Rough figures, taken from calculations and perturbed at random

crystal & symmetry & case & theory & remark & result \\
\hline
monoclinic hafnium oxide & - & complex of fluorine on the oxygen site and carbon on the oxygen site ($\mathrm{F_{O}}$–$\mathrm{C_{O}}$) & approximate DFT-HSE06 & C_O–F_O(+7) has rearranged away from the named sites; C_O–F_O(+7) may not be converged; C_O–F_O(+5) may not be converged & (7+/5+) defect level above the top of the valence band 1.97 eV \\
diamond cubic Si & Fd-3m & Bi on Si's site next to a vacancy of Si & approximate DFT-HSE06 & at or just beyond a band edge in HSE06 & (2+/1+) defect level above the top of the valence band -0.1 eV \\
germanium & - & complex of a substitutional gallium atom and a substitutional bismuth atom ($\mathrm{Ga_{Ge}}$–$\mathrm{Bi_{Ge}}$) & approximate DFT-HSE06 & - & complex binding energy (> 0 is attractive) for $\mathrm{Bi_{Ge}}$[1+] + $\mathrm{Ga_{Ge}}$[1-] ⇌ ($\mathrm{Bi_{Ge}}$-$\mathrm{Ga_{Ge}}$)[0] -0.04 eV \\
theta-alumina & - & complex of hydrogen at an interstitial site and magnesium on the aluminum site ($\mathrm{H_{i}}$–$\mathrm{Mg_{Al}}$) & approximate DFT-HSE06 & - & complex binding energy (> 0 is attractive) for $\mathrm{Mg_{Al}}$[0] + $\mathrm{H_{i}}$[1+] ⇌ ($\mathrm{Mg_{Al}}$-$\mathrm{H_{i}}$)[1+] 0.48 eV \\
beta-silicon nitride & - & complex of magnesium on the silicon site and germanium on the silicon site ($\mathrm{Mg_{Si}}$–$\mathrm{Ge_{Si}}$) & approximate DFT-HSE06 & - & complex binding energy (> 0 is attractive) for $\mathrm{Ge_{Si}}$[0] + $\mathrm{Mg_{Si}}$[1-] ⇌ ($\mathrm{Ge_{Si}}$-$\mathrm{Mg_{Si}}$)[1-] -0.05 eV \\
bixbyite indium oxide & - & complex of the oxygen vacancy and silicon on the indium site ($\mathrm{V_{O}}$–$\mathrm{Si_{In}}$) & approximate DFT-HSE06 & - & complex binding energy (> 0 is attractive) for neutral pair from neutral constituents 0.72 eV \\
aluminum nitride & - & complex of germanium on the aluminum site and boron on the aluminum site ($\mathrm{Ge_{Al}}$–$\mathrm{B_{Al}}$) & approximate DFT-HSE06 & - & complex binding energy (> 0 is attractive) for Fermi level in the middle of the gap 0.19 eV \\
β-gallium oxide & - & complex of sulfur on the oxygen site and iron on the gallium site ($\mathrm{S_{O}}$–$\mathrm{Fe_{Ga}}$) & approximate DFT-HSE06 & Fe_Ga–S_O(+4) may not be converged & (4+/2+) defect level above the top of the valence band 1.59 eV \\
monoclinic zirconia & #14 & complex of hydrogen at an interstitial site and silicon on the zirconium site ($\mathrm{H_{i}}$–$\mathrm{Si_{Zr}}$) & approximate DFT-HSE06 & - & complex binding energy (> 0 is attractive) for $\mathrm{Si_{Zr}}$[0] + $\mathrm{H_{i}}$[1-] ⇌ ($\mathrm{Si_{Zr}}$-$\mathrm{H_{i}}$)[1-] 2.07 eV \\
4H-SiC & P63mc & vacancy of Si next to interstitial F & approximate DFT-HSE06 & v_Si–F_i can rearrange into a lower defect & (2-/3-) defect level above the top of the valence band 2.96 eV \\
cubic diamond (carbon) & - & complex of a native carbon interstitial and a substitutional germanium atom ($\mathrm{C_{i}}$–$\mathrm{Ge_{C}}$) & approximate DFT-HSE06 & - & complex binding energy (> 0 is attractive) for $\mathrm{Ge_{C}}$[0] + $\mathrm{C_{i}}$[1+] ⇌ ($\mathrm{Ge_{C}}$-$\mathrm{C_{i}}$)[1+] 1.18 eV \\
HfSiO4 & I41/amd & N on O's site next to Si on Hf's site & approximate DFT-HSE06 & - & complex binding energy (> 0 is attractive) for Fermi level in the middle of the gap 0.96 eV \\
ZnSe & F-43m & Cd migration by the vacancy mechanism, zinc-blende, on Zn's site, paired with a vacancy of Zn, charge -2 & approximate DFT-HSE06 & - & energy barrier for three-dimensional migration 1.86 eV \\
ordered Hf$_{0.5}$Zr$_{0.5}$O$_{2}$ & #7 & complex of hydrogen at an interstitial site and strontium on the hafnium site ($\mathrm{H_{i}}$–$\mathrm{Sr_{Hf}}$), an ordered alloy & approximate DFT-HSE06 & the host may rearrange around Sr_Hf–H_i(+2); the host may rearrange around Sr_Hf–H_i(+1) & (2+/1+) defect level above the top of the valence band 0.65 eV \\
A-type lanthanum oxide & - & complex of a native oxygen interstitial and aluminum on the lanthanum site ($\mathrm{O_{i}}$–$\mathrm{Al_{La}}$) & approximate DFT-HSE06 & the host may rearrange around Al_La–O_i(+2); the host may rearrange around O_i(+2) & complex binding energy (> 0 is attractive) for Fermi level at the host's own trapped hole's level -0.09 eV \\
gallium nitride & - & complex of fluorine on the nitrogen site and carbon on the gallium site ($\mathrm{F_{N}}$–$\mathrm{C_{Ga}}$) & approximate DFT-HSE06 & - & complex binding energy (> 0 is attractive) for neutral pair from neutral constituents 2.21 eV \\
IGZO & #10 & complex of the gallium vacancy and lithium on the zinc site ($\mathrm{V_{Ga}}$–$\mathrm{Li_{Zn}}$), an ordered alloy & approximate DFT-HSE06 & Li_Zn–v_Ga(0) can rearrange into a lower defect; the host may rearrange around Li_Zn–v_Ga(-1); Li_Zn–v_Ga can rearrange into a lower defect & (0/1-) defect level below the bottom of the conduction band 1.51 eV \\
alpha-quartz silica & #154 & complex of zirconium on the silicon site and hafnium on the silicon site ($\mathrm{Zr_{Si}}$–$\mathrm{Hf_{Si}}$) & approximate DFT-HSE06 & - & (0/1-) defect level above the top of the valence band 6.85 eV \\
disilicon dinitride oxide & #36 & complex of the oxygen vacancy and the oxygen vacancy ($\mathrm{V_{O}}$–$\mathrm{V_{O}}$) & approximate DFT-HSE06 & v_O–v_O(+4) may not be converged & (4+/2+) defect level above the top of the valence band 0.55 eV \\
indium phosphide & - & complex of the indium vacancy and sulfur on the phosphorus site ($\mathrm{V_{In}}$–$\mathrm{S_{P}}$) & approximate DFT-HSE06 & S_P–v_In(+1) can rearrange into a lower defect; S_P–v_In can rearrange into a lower defect & (1+/0) defect level above the top of the valence band 0.34 eV \\
niobium & - & diffusion of niobium-site germanium via niobium vacancies & approximate DFT-r2SCAN & - & energy barrier for three-dimensional migration 0.48 eV \\
gallium arsenide & - & complex of tellurium on the arsenic site and silicon on the gallium site ($\mathrm{Te_{As}}$–$\mathrm{Si_{Ga}}$) & approximate DFT-HSE06 & - & complex binding energy (> 0 is attractive) for neutral pair from neutral constituents -0.15 eV \\
bixbyite yttrium oxide & - & $\mathrm{S_{i}}$ migration, charge state -2 & approximate DFT-HSE06 & In r2SCAN a form with the displaced host atom further from the guest, or the host further rearranged, lies up to 1.1 eV below the lowest compact form & energy barrier for three-dimensional migration 1.51 eV \\
2H-molybdenum disulfide & #194 & complex of the sulfur vacancy and tantalum on the molybdenum site ($\mathrm{V_{S}}$–$\mathrm{Ta_{Mo}}$) & approximate DFT-HSE06 & - & complex binding energy (> 0 is attractive) for Fermi level in the middle of the gap -0.1 eV \\
tetragonal strontium titanate & #140 & complex of scandium on the titanium site and fluorine on the oxygen site ($\mathrm{Sc_{Ti}}$–$\mathrm{F_{O}}$) & approximate DFT-HSE06 & sensitive to the host's soft mode; the perfect host can distort, which the reference lacks & complex binding energy (> 0 is attractive) for Fermi level in the middle of the gap 0.02 eV \\
zinc oxide & - & complex of indium on the zinc site and fluorine on the oxygen site ($\mathrm{In_{Zn}}$–$\mathrm{F_{O}}$) & approximate DFT-HSE06 & - & complex binding energy (> 0 is attractive) for $\mathrm{F_{O}}$[1+] + $\mathrm{In_{Zn}}$[1+] ⇌ ($\mathrm{F_{O}}$-$\mathrm{In_{Zn}}$)[2+] -0.84 eV \\
ZrSiO4 & I41/amd & Au migration by the interstitial mechanism, zircon-type, charge -1 & approximate DFT-HSE06 & - & migration barrier E$_{m}$ in the [0 0 1] direction 0.62 eV \\